## Li5AgP2O8 (space group Pm), Ti at the P position (TiP)
an ML model of the study of a defect (r²SCAN, against HSE06's band edges) results
remark: further charges may be stable
ΔH_f of the defect at E_F = E_VBM + E_g/2 in its most favorable growth limit: 1.20 eV

## In2O3 (space group Ia-3), Cu interstitial (Cu_i)
an ML model of the study of a defect (r²SCAN, against HSE06's band edges) results
remark: further charges may be stable
ΔH_f of the defect at E_F = E_VBM + E_g/2 in its most favorable growth limit: 0.84 eV

## Cu2CdSiTe2S2 (space group Fmm2), N on Te's site, in the growth that favours it most
ML-r²SCAN with HSE06 band edges results
remark: further charges may be stable
ΔH_f (E_F = E_VBM + E_g/2): 2.62 eV

## SiS2 (space group P-3m1), Al at the Si position (AlSi)
an ML model of the study of a defect (r²SCAN+rVV10, against HSE06's band edges, with one trapped carrier's self-interaction removed) results
remark: further charges may be stable
ΔH_f of the defect at E_F = E_VBM + E_g/2 in its most favorable growth limit: 0.25 eV

## BaMo4O8(PO4)2 (space group I-42m), interstitial H, in the growth that favours it most
ML-r²SCAN with HSE06 band edges results
remark: further charges may be stable
ΔH_f (E_F = E_VBM + E_g/2): 1.09 eV

## K2O (space group Fm-3m), Cl at the O position (ClO), at the allowed chemical potentials that minimize its formation energy
ML-r²SCAN with HSE06 band edges results
remark: further charges may be stable
ΔH_f (E_F = E_VBM + E_g/2): 0.95 eV

## MnGaCaO4F (space group Cmc21), Mn-site vacancy (VMn), at the allowed chemical potentials that minimize its formation energy
ML-r²SCAN with HSE06 band edges results
remark: further charges may be stable
ΔH_f (E_F = E_VBM + E_g/2): 6.39 eV

## DyOF (space group R-3m), H interstitial (H_i), at the allowed chemical potentials that minimize its formation energy
ML-r²SCAN with HSE06 band edges results
remark: further charges may be stable
ΔH_f (E_F = E_VBM + E_g/2): 1.56 eV

## Ag6Ga2In4Te3S9 (space group P21/c), Ir at the Te position (IrTe), at the allowed chemical potentials that minimize its formation energy
ML-r²SCAN+rVV10 with HSE06 band edges results
remark: further charges may be stable
ΔH_f (E_F = E_VBM + E_g/2): 2.78 eV

## Zn3Cs2O4 (space group Cm), Zn self-interstitial (Zn_i), at the allowed chemical potentials that minimize its formation energy
ML-r²SCAN with HSE06 band edges results
remark: further charges may be stable
ΔH_f (E_F = E_VBM + E_g/2): 1.45 eV

## TaTlS3 (space group Pnma), Ti at the Ta position (TiTa), at the allowed chemical potentials that minimize its formation energy
ML-r²SCAN with HSE06 band edges results
remark: further charges may be stable
ΔH_f (E_F = E_VBM + E_g/2): 0.40 eV

## ordered Mg0.25Zn0.75Te (space group Pmn21), Li at the Zn position (LiZn), at the allowed chemical potentials that minimize its formation energy
ML-r²SCAN+rVV10 with HSE06 band edges results
remark: further charges may be stable
ΔH_f (E_F = E_VBM + E_g/2): -0.19 eV